{"formula": "V3Mo2Ru", "sg": "Cmmm", "xc": "ML-r2SCAN", "Drude plasma energy ħΩ_p [eV]": 5.52}
{"formula": "Nb6VZn", "sg": "Pm-3", "xc": "ML-r2SCAN", "Drude plasma energy ħΩ_p [eV]": 3.35}
{"formula": "Y3HfScIn4Sn3", "sg": "P3m1", "xc": "ML-r2SCAN", "Drude plasma energy ħΩ_p [eV]": 2.55}
{"formula": "Mo4AuGeN2", "sg": "P-6m2", "xc": "ML-r2SCAN", "Drude plasma energy ħΩ_p [eV]": 4.48}
{"formula": "HfNb5Mo4", "sg": "R32", "xc": "ML-r2SCAN", "Drude plasma energy ħΩ_p [eV]": 5.85}
{"formula": "Ba3Ru4In4", "sg": "Fd-3m", "xc": "ML-r2SCAN", "Drude plasma energy ħΩ_p [eV]": 2.04}
{"formula": "HfMgRu6Rh4", "sg": "C2/m", "xc": "ML-r2SCAN", "Drude plasma energy ħΩ_p [eV]": 3.97}
{"formula": "Pd3PtAg2", "sg": "P21/m", "xc": "ML-r2SCAN", "Drude plasma energy ħΩ_p [eV]": 4.51}
{"formula": "Yb2AlTcAsO8", "sg": "Pm", "xc": "ML-r2SCAN", "Drude plasma energy ħΩ_p [eV]": 0.39}
{"formula": "TiMnIr2Al2", "sg": "P3m1", "xc": "ML-r2SCAN, from the Fermi surface", "⟨ωp⟩ [eV]": 2.81}
{"formula": "W4PtNi5", "sg": "P4/mmm", "xc": "ML-r2SCAN", "Drude plasma energy ħΩ_p [eV]": 5.27}
{"formula": "CaPd2SnAs", "sg": "P4/nmm", "xc": "ML-r2SCAN", "Drude plasma energy ħΩ_p [eV]": 4.78}
{"formula": "BaMg9Se2", "sg": "I41/amd", "xc": "ML-r2SCAN", "Drude plasma energy ħΩ_p [eV]": 2.66}
{"formula": "SrPdAu11", "sg": "C2/m", "xc": "ML-r2SCAN", "Drude plasma energy ħΩ_p [eV]": 5.02}
{"formula": "Ba2Pd4CuGa3", "sg": "P-4m2", "xc": "ML-r2SCAN", "Drude plasma energy ħΩ_p [eV]": 4.23}
{"formula": "Mg3RuSi3", "sg": "C2/m", "xc": "ML-r2SCAN", "Drude plasma energy ħΩ_p [eV]": 3.57}
{"formula": "La2Pd6P3", "sg": "P-62m", "xc": "ML-r2SCAN", "Drude plasma energy ħΩ_p [eV]": 2.54}
{"formula": "Sc4Pt3Zn", "sg": "R-3m", "xc": "ML-r2SCAN", "Drude plasma energy ħΩ_p [eV]": 4.76}
{"formula": "Y6Sn2SbSe3", "sg": "P-3m1", "xc": "ML-r2SCAN+rVV10", "Drude plasma energy ħΩ_p [eV]": 2.88}
{"formula": "HfGa2MgPd4", "sg": "R-3m", "xc": "ML-r2SCAN", "Drude plasma energy ħΩ_p [eV]": 5.63}
{"formula": "ErRhTl", "sg": "P-62m", "xc": "ML-r2SCAN", "Drude plasma energy ħΩ_p [eV]": 3.26}
{"formula": "Zn2WRu3", "sg": "P4/mmm", "xc": "ML-r2SCAN", "Drude plasma energy ħΩ_p [eV]": 4.85}
{"formula": "Mn4Pt15Al", "sg": "P4/mmm", "xc": "ML-r2SCAN", "Drude plasma energy ħΩ_p [eV]": 4.77}
{"formula": "La4YHoNi6Rh8", "sg": "P-4m2", "xc": "ML-r2SCAN", "Drude plasma energy ħΩ_p [eV]": 2.84}
{"formula": "Ta2Ir2Mo", "sg": "P4/mbm", "xc": "ML-r2SCAN", "Drude plasma energy ħΩ_p [eV]": 4.02}
{"formula": "Cu2Cr3GeS8", "sg": "R-3m", "xc": "ML-r2SCAN", "Drude plasma energy ħΩ_p [eV]": 1.59}
{"formula": "AlTiSe3", "sg": "P63/mmc", "xc": "ML-r2SCAN+rVV10", "Drude plasma energy ħΩ_p [eV]": 1.33}
{"formula": "Co6AlSi5", "sg": "Immm", "xc": "ML-r2SCAN", "Drude plasma energy ħΩ_p [eV]": 4.67}
{"formula": "La4ScTa2MnAl", "sg": "I4/mmm", "xc": "ML-r2SCAN", "Drude plasma energy ħΩ_p [eV]": 2.89}
{"formula": "TiCo4Al", "sg": "F-43m", "xc": "ML-r2SCAN", "Drude plasma energy ħΩ_p [eV]": 3.51}
{"formula": "LaMn3Co2", "sg": "Amm2", "xc": "ML-r2SCAN", "plasma energy ħω_p (r2SCAN) [eV]": 1.83}
{"formula": "Si3Sn", "sg": "Pm-3m", "xc": "ML-r2SCAN, from the Fermi surface", "⟨ωp⟩ [eV]": 7.05}